Approximate values: calculated results with some random noise added.

Approximate HSE06 predicts the E_bind for p-type limit, E_F = E_v (positive means attraction) for Al on Ge's site next to B on Ge's site in diamond-cubic Ge (Fd-3m) to be about 0.11 eV.
System: Cl migration by the vacancy mechanism in BeO (P63mc, wurtzite, on O's site, paired with a vacancy of O, charge +3) (remark: The guest and the vacancy have formal charges of one sign, so they may repel, and be kept together only by the definition); functional: approximate HSE06; migration energy barrier E_m parallel to the (0 0 1) plane: 2.60 eV.
Within approximate HSE06, the metastable E(+2/+1) - E_VBM for interstitial H next to N-site S in BN (#216) (remark: S_N–H_i(+2) is lower with its parts further apart) comes to 2.55 eV.
The approximate HSE06 E_bind for neutral defects (positive means attraction) for La on Hf's site next to Y on Hf's site in HfSiO4 (I41/amd) is 0.11 eV.
This section concerns substitutional S on the As site at the Al0.25Ga0.75As/GaAs(001) interface (1.56×10¹⁴ per cm²), whose E_seg (relative to bulk Al0.25Ga0.75As) in approximate HSE06 is 0.04 eV.
For the GB segregation energy at the energetically preferred site of La solute in Al at 400 K, approximate r2SCAN yields about -2.4 eV.
Approximate r2SCAN+rVV10 with HSE06 band edges barrier height for holes going from CsO to HfS2 for the CsO(010)/HfS2(0001) interface: 1.03 eV.
If approximate r2SCAN is used for the Si/Si0.75Ge0.25(001) heterostructure with Bi replacing an interfacial Ge or Si atom (1.66×10¹⁴ per cm²) (remark: the alloy is an ordered stand-in), the resulting ΔE (replacing Si in Si0.75Ge0.25 atomic layer 6, with respect to the main interface site) is about 0.0 eV.
For P on Si's site next to Ti on Hf's site in HfSiO4 (I41/amd), approximate HSE06 gives the E_bind for P_{Si}⁻¹ + Ti_{Hf}⁻² → (P_{Si}-Ti_{Hf})⁻³ (positive means attraction) as about -0.40 eV.
What does approximate r2SCAN with HSE06 band edges give for the hole Schottky barrier of 4H-SiC(000-1) with an AuAl2 overlayer (remark: this method failed its lab check)? about 1.01 eV.
With approximate r2SCAN+rVV10 with HSE06 band edges, the barrier height for electrons going from ZnS to Ca2ZnN2 for the Ca2ZnN2(001)/cubic ZnS(100) interface is 0.15 eV.
With the approximate r2SCAN functional, the upper bound on the 3D migration barrier for Au migration by the interstitial mechanism in TiO2 (P42/mnm, rutile, charge +3) (remark: The test that the top is a first-order saddle didn't settle) works out to about 0.98 eV.
In the case of As for Si in plane 4 (site 2, with 4 Si as neighbours) at a contact of amorphous Co0.50Si0.50 on Si, sample 2, the electron barrier height shift from approximate r2SCAN (Ansatz, on VASP's structure) is -0.84 eV.
